Estimated by a model fitted to DFT

InGaZnO4 in P2/m, Sn substituting for In and substitutional Ca on the In site side by side, an ordered alloy / ML-estimated HSE06 / fixed-charge binding energy for Ca_In(0) + Sn_In(+1) → Ca_In–Sn_In(+1) 0.11 eV
monoclinic HfO2 in P21/c, complex of substitutional B on the Hf sublattice and Si replacing a Hf atom / surrogate HSE06 / binding energy for B_Hf(+1) + Si_Hf(+1) → B_Hf–Si_Hf(+2) 1.1 eV
rutile SnO2, nearest-neighbor pair of Mg on the Sn site and an Al atom occupying a Sn site / ML-estimated HSE06 / binding energy with the Fermi level at the conduction band's bottom -0.74 eV
zinc-blende ZnS in F-43m, Na on Zn's site next to Si on Zn's site / estimated HSE06 / binding energy (positive if they attract) (Na_Zn(-1) + Si_Zn(0) → Na_Zn–Si_Zn(-1)) 0.3 eV
C in Fd-3m, Sn_C-O_i pair / estimated HSE06 / neutral complex dissociation energy 0.55 eV
zinc-blende CdTe, substitutional Br on the Te sublattice next to Si at a Te site / ML-predicted HSE06 / binding energy for Br_Te(+1) + Si_Te(-2) → Br_Te–Si_Te(-1) 0.64 eV
diamond cubic Si in Fd-3m, interstitial Li atom paired with the P-on-Si substitution at nearest-neighbour distance / estimated HSE06 / binding energy of the pair in charge state 0 -0.01 eV
C-type Sc2O3, Cr_i-Cu_i pair / ML-estimated HSE06 / energy lowering upon pairing, Cr_i(0) + Cu_i(-1) → Cr_i–Cu_i(-1) 0.88 eV